Estimated by a model fitted to DFT

Within ML-estimated r²SCAN+rVV10, P4/mbm Ta3B2(110) on top of I4/mcm Hf2Si(101) is found to have a work of separation per unit area of 4.65 J m⁻².
Within ML-estimated r²SCAN+rVV10, R-3m CuGaO2(01-12) on top of P3121 Te(10-10) is found to have a work of separation per unit area of 0.5 J m⁻².
Within ML-estimated r²SCAN+rVV10, P63/mmc MoTe2(0001) on C2/c ZnSiO3(010) is found to have a work of separation per unit area of 0.31 J m⁻².
Within ML-estimated r²SCAN+rVV10, a CuAu(101)/Y2SiO5(001) stack (remark: this method failed a lab check: a work of adhesion's change between two substrates) is found to have an interface separation energy of 0.88 J m⁻².